Estimates, from a fitted model

Columns: ML-estimated volume per atom [Å³]; ML-estimated modulus of compression [gigapascals]; ML-estimated formation enthalpy [eV/atom]; ML-estimated melting point [K]; ML-estimated Debye temperature [K]
Fe2ReB2: 9.40, 293, -0.28, 1900, 498
K3Cu2SbO6: 14.89, 64, -1.5, 1300, 351
KMn2Ru2C4Br2O24: 16.91, 22.1, -1.1, 690, 257
Ca5MnSi8.8Ge0.2Ba9O33: 15.00, 96, -3.3, 1800, 415
YZnCdPS6: 21.7, 48.4, -1.1, 1200, 274
IAlCl4: 31.1, 8.6, -1.2, 370, 142
Cd3H14W3N2O16: 10.68, 38.0, -1.3, 720, 273
KCsEuSnF8: 18.00, 32.6, -3.3, 1100, 237
NaTbF5: 13.12, 47.4, -3.7, 880, 296
CeB4Rh4: 11.94, 222, -0.61, 1900, 451
Sc2In8V: 21.9, 74, -0.31, 1100, 224
Mn2Nb2Zn2S9: 20.0, 66, -1.1, 1400, 305
AlH4Br3Cl2: 23.1, 6.7, -0.9, 240, 136
Ba2SrWO6: 15.76, 112, -3.0, 2400, 304
Ba2MgNi4Ge4: 20.2, 68, -0.50, 1300, 259
Na0.3K0.7AsSe2: 28.7, 17.3, -0.65, 690, 167